Estimated by a model fitted to DFT

Calculations on Fd-3m YNi2(100) on Pm-3m TbZn(100) with surrogate r2SCAN+rVV10 yield a W_sep of 3.34 J m⁻².

With surrogate r2SCAN+rVV10, we obtain for the Sr(001)/VSi2(0001) interface (remark: this method has passed no lab check, and failed one on pairs that react) a W_sep of 1.4 J m⁻².

With surrogate r2SCAN+rVV10, we obtain for Pnna SnWO4(010) on Amm2 BaTiO3(100) a W_sep of 0.43 J m⁻².

Calculations on I4/mmm In(001) on Fddd TiGe2(010) with surrogate r2SCAN+rVV10 yield a W_sep of 1.52 J m⁻².

Calculations on RbHoSe2(10-14)/MgGeN2(010) with surrogate r2SCAN+rVV10 yield a W_sep of 0.78 J m⁻².

With surrogate r2SCAN+rVV10, we obtain for TaN(10-11) [P-62m]/Mg(0001) a W_sep of 2.07 J m⁻².

Calculations on Pnma Ni3B(010) on P63/mmc SrCuAs(0001) with surrogate r2SCAN+rVV10 (remark: this method failed a lab check: work of separation) yield a W_sep of 2.1 J m⁻².

Calculations on Pnma NaMgF3(001) on Fm-3m Li3Sb(110) with surrogate r2SCAN+rVV10 yield a W_sep of 0.66 J m⁻².

With surrogate r2SCAN+rVV10, we obtain for Mg(0001) on Ni2B(101) (CuAl2 structure) (remark: this method has passed no lab check, and failed one on pairs that react) a W_sep of 2.95 J m⁻².

With surrogate r2SCAN+rVV10, we obtain for the Be(0001)/Pd2Si(11−21) interface (remark: this method has passed no lab check, and failed one on pairs that react) a W_sep of 2.81 J m⁻².

With surrogate r2SCAN+rVV10, we obtain for Ti2N(210)/MgO2H2(0001) (remark: this method failed a lab check: work of separation) a W_sep of 0.88 J m⁻².

Calculations on the Bi(0001)/WO2(100) interface with surrogate r2SCAN+rVV10 (remark: this method has passed no lab check, and failed one on pairs that react) yield a W_sep of 0.67 J m⁻².

With surrogate r2SCAN+rVV10, we obtain for P4/mmm MnPd(001) on P213 PtAl(110) a W_sep of 3.4 J m⁻².

With surrogate r2SCAN+rVV10, we obtain for P4/mmm NbIr(101) on P6/mmm NbAu2(10-11) a W_sep of 4 J m⁻².

With surrogate r2SCAN+rVV10, we obtain for SrNbO3(010)/InP(100) (remark: this method failed a lab check: work of separation) a W_sep of 1.68 J m⁻².

With surrogate r2SCAN+rVV10, we obtain for NiAl(110)/cubic ZrO2(110) (remark: this method failed a lab check: work of separation) a W_sep of 1.52 J m⁻².

With surrogate r2SCAN+rVV10, we obtain for TaIr3(111)/Si(100) (remark: this method failed a lab check: work of separation) a W_sep of 3.65 J m⁻².

With surrogate r2SCAN+rVV10, we obtain for RuAl(110)/GeS(100) (remark: this method failed a lab check: work of separation) a W_sep of 1.68 J m⁻².

Calculations on NiSi(011)/CuS(0001) with surrogate r2SCAN+rVV10 yield a W_sep of 1.81 J m⁻².

With surrogate r2SCAN+rVV10, we obtain for BaZnF4(010)/LaCuOSe(100) a W_sep of 0.61 J m⁻².

With surrogate r2SCAN+rVV10, we obtain for TaN(10-11) [P-6m2]/HoRh(110) a W_sep of 3.5 J m⁻².

Calculations on the Ce(111)/CaTiO3(100) interface with surrogate r2SCAN+rVV10 (remark: this method failed a lab check: a work of adhesion's change between two substrates) yield a W_sep of 1.99 J m⁻².

With surrogate r2SCAN+rVV10, we obtain for the Rh(001)/4H-type SiC(11−20) interface (remark: this method failed its lab check) a W_sep of 4.3 J m⁻².

With surrogate r2SCAN+rVV10, we obtain for P-3m1 Ni2In3(0001) on Pm-3m TiTc(100) a W_sep of 3.2 J m⁻².